Estimates, from a fitted model

# ML-estimated work function Φ [eV]; ML-estimated Debye θ [kelvins]; ML-estimated volume per atom [Å³/atom]; ML-estimated formation enthalpy [eV/atom]
MnB6 is 4.8 1155 7.26 -0.21
OH6NTeCl3 is 5.2 201 14.43 -0.55
Sc0.2Ca0.8Ga6 is 4.0 290 19.37 -0.27
ZrSe1.55S0.45 is 5.3 227 24.5 -1.6
Sm0.5Tb0.5 is 2.8 160 32.3 -0.05
Sc3Te4 is 4.4 243 28.0 -1.4
Pb0.3984Sn0.5976S0.966I0.038 is 4.4 195 25.5 -0.50
Ni0.15Ti0.85C0.96 is 4.3 889 10.01 -0.8
CsOs2As2 is 1.4 203 23.6 -0.23
rhombohedral Al4CdSb4Te (space group R3m, No. 160) is 4.8 247 29.7 -0.30
tetragonal Ag2BeGeTe4 (space group I-4, No. 82) is 5.2 188 27.8 -0.17
ZrSe1.3S0.7 is 5.3 233 24.2 -1.6
C8N13S6 is 5.3 222 15.25 0.55
Ba2Sn is 2.3 144 43.5 -0.68
BCa2 is 2.7 308 28.4 -0.24
AuSe2 is 5.5 173 23.1 -0.05